# Approximate values from a learned model (not simulated directly)

With ML-r2SCAN+U shifted to the HSE06 gap, we obtain for FeScMnF6 [P312, No. 149] a refractive index at 589 nm of 1.55.
With ML-r2SCAN+U, we obtain for SmCrGeO5 [P-1] a distance to the next conduction band of its spin of 0.19 eV.
Calculations on YC2 on c-BN(001) with ML-r2SCAN with HSE06 band edges (remark: this method failed a lab check) yield a hole barrier of 2.64 eV.
With ML-r2SCAN meta-GGA, we obtain for a neutral O vacancy in MoO3 [P21/m] (O-rich) a change of net moment of 0.07 μB.
Calculations on CuCo2Ti3 [Cmmm, No. 65] with ML-r2SCAN meta-GGA yield a resistivity times mean free path of 12.5 ×10⁻¹⁶ Ω m².
Calculations on Zr5Al2Ge [Pmmn] with ML-r2SCAN meta-GGA yield a states at the Fermi level of 0.73 per eV per atom.
Calculations on Sr2NiWO6 [P21/c] with ML-r2SCAN+U yield a Curie Weiss temperature of -48 K.
Calculations on an AlInP2(100) [zincblende (110)]/Cu3NbSe4(100) stack with ML-r2SCAN+rVV10 yield a shortest distance across of 2.23 Å.
With ML-r2SCAN meta-GGA, we obtain for CrTi5C4 [P-6, No. 174] a density of 4.87 g/cm³.
Calculations on HfSrI6 [C2/m, No. 12] with ML-r2SCAN with spin–orbit coupling yield a valence spin splitting coefficient α of 0.0000 eV Å.
With ML-r2SCAN+rVV10, we obtain for C19H13N3 [P-1, No. 2] a cohesive energy of 5.38 eV/atom.
Calculations on interstitial Al in AlSb [P63mc] with ML-r2SCAN+rVV10 with HSE06 band edges (remark: further charges may be stable) yield a transition level below conduction band (+1/0) of 0.14 eV.